Ca5Ga6O14 (space group Cmc21), substitutional chlorine on the oxygen site, in the growth environment that most promotes this defect / ML-r²SCAN with HSE06 band edges (remark: further charges may be stable) / ΔHf (EF = E_VBM + Eg/2): 0.34 eV
AlF3 (space group R-3c), substitutional nickel on the aluminum site, in the growth environment that most promotes this defect / ML-r²SCAN with HSE06 band edges (remark: further charges may be stable) / ΔHf (EF = E_VBM + Eg/2): -0.27 eV
Tl2AgAsCl6 (space group I4/m), substitutional sulfur on the chlorine site / an ML model of the study of a defect (r²SCAN+rVV10, against HSE06's band edges, with one trapped carrier's self-interaction removed) (remark: further charges may be stable) / mid-gap defect formation energy in the most favourable chemical-potential limit: 0.42 eV
Na3Li3BeS4 (space group P63mc), substitutional aluminum on the beryllium site / an ML model of the study of a defect (r²SCAN, against HSE06's band edges, with one trapped carrier's self-interaction removed) (remark: further charges may be stable) / mid-gap defect formation energy in the most favourable chemical-potential limit: 0.09 eV
ScAl3P4 (space group P-43m), Ir on Al's site / an ML model of the study of a defect (r²SCAN, against HSE06's band edges, with one trapped carrier's self-interaction removed) (remark: further charges may be stable) / mid-gap defect formation energy in the most favourable chemical-potential limit: 2.89 eV
Sc3IrO6 (space group R-3), interstitial platinum / an ML model of the study of a defect (r²SCAN, against HSE06's band edges) (remark: further charges may be stable) / mid-gap defect formation energy in the most favourable chemical-potential limit: 5.05 eV
Zr2OS3 (space group Pm), zirconium vacancy defect, in the growth environment that most promotes this defect / ML-r²SCAN+rVV10 with HSE06 band edges (remark: further charges may be stable) / ΔHf (EF = E_VBM + Eg/2): 3.69 eV
chalcopyrite MgSnSb2, substitutional aluminum on the tin site / an ML model of the study of a defect (r²SCAN+rVV10, against HSE06's band edges) (remark: further charges may be stable) / mid-gap defect formation energy in the most favourable chemical-potential limit: 0.17 eV